# ML estimates for real and hypothetical materials

compound	symmetry	system	functional	remark	result
melt-quenched amorphous silicon phosphorus yttrium oxide (Si0.55P0.25Y0.2O2.025)	-	-	ML-r²SCAN with HSE06's shift	a learned potential made the glass; this method failed a lab check	estimated Tauc gap 6.91 eV
RuAl(111) [Pm-3m]/ZnS(110) [F-43m] stack	-	-	ML-r²SCAN+rVV10 with HSE06 band edges	this method failed a lab check	Schottky barrier Φn 1.38 eV
monoclinic Hf3Cu2C4	Pm	-	ML-r2SCAN meta-GGA	-	plasma energy ħω_p (r2SCAN) 3.30 eV
monoclinic MnAlF5	P2_1/c	-	ML-r2SCAN meta-GGA	-	average LTC at room temperature excluding isotope scattering, from r2SCAN Boltzmann transport calculations 2.57 W m⁻¹ K⁻¹
amorphous Si68Sc32 oxide	-	-	ML-r2SCAN meta-GGA	a learned potential made the glass	estimated electronic gap counting tail states 4.32 eV
triclinic C19H16CrO3Si	P-1	-	ML-r²SCAN+rVV10	-	mh* 30.4 mₑ
tetragonal CrCo4Al5	P4/mmm	-	ML-r2SCAN meta-GGA	-	bulk modulus B0 156 GPa
orthorhombic Li2Sr2AsP	C222_1	T/K = 300	ML-r2SCAN meta-GGA	-	monoisotopic lattice thermal conductivity 2.27 W m⁻¹ K⁻¹
SnF3(110) [Fm-3m] grown on Ca3SnO(100) [Pm-3m]	-	-	ML-r²SCAN+rVV10	this method failed a lab check	ideal work of separation (W_sep) 1.96 J/m^2
cubic K4SrU3O12	Im-3m	-	ML-r2SCAN meta-GGA	without LO-TO splitting	highest Γ-point phonon frequency 781 1/cm
1L-α-In2Se3 (octahedral In down) on a PdBi2 electrode	-	-	ML-r²SCAN+rVV10 with HSE06 band edges	this method failed a lab check	Schottky barrier Φn -0.50 eV
a-SiO2/(Ac,Sn)Ox/a-HfO2 (Ac:Sn = 50:50 in the interlayer)	-	-	ML-r2SCAN meta-GGA	a learned potential made the glass; this method failed a lab check; the HfO2 is largely crystalline	threshold-voltage change (ΔVTH) -0.401 V
hexagonal Al2Ir3Pt3	P6_3/mmc	-	ML-r2SCAN meta-GGA	-	estimated E_gap 0.00 eV
tetragonal Ca2SnO4	I4/mmm	-	ML-r²SCAN, quasi-harmonic to first order	-	average linear CTE at room temperature (r2SCAN) 11.6 ×10⁻⁶ K⁻¹
tetragonal Sr24V6In3Pt2	I4/mmm	-	ML-r2SCAN meta-GGA	-	estimated E_gap 0.00 eV
amorphous Ta0.9Sc0.1O2.4 on monolayer MoTe2	-	-	ML-r²SCAN with hybrid band edges	a learned potential made the glass; this method failed a lab check	conduction band offset (barrier for electrons) 0.57 eV